rhombohedral Ba2CaP2O6 (space group R-3m) / ML-r2SCAN+SOC / conduction spin splitting coefficient α 0.0000 eV Å
tetragonal Zn2SeTe (space group P-4m2) / ML-r2SCAN+rVV10 / vibrational free energy (298 K) -38 meV/atom
tetragonal CuSc2O4 (space group I4_1/amd) / ML-hybrid DFT (HSE06) / electronic polarisability 10.1 Å³ per formula unit
CuGeO2 (space group Pna21) / ML-DFT (r2SCAN) / largest clamped film e31f 0.72 C/m²
BaMnAsI (space group R3m) / ML-r2SCAN+rVV10 / formation energy with spin-orbit coupling -1.23 eV/atom
RbCdBe3F9 (space group P-6c2) / ML-DFT (r2SCAN) / predicted least direct gap 6.63 eV
Ca6AlFe9B19 (space group Pnnm), neutral Al vacancy, Al-rich / ML-DFT (r2SCAN) / unrelaxed formation energy 3.17 eV
Pd2OBr2 (space group I41/amd), (112) surface, from the bulk band edges / ML-DFT (r2SCAN) / electron affinity 5.19 eV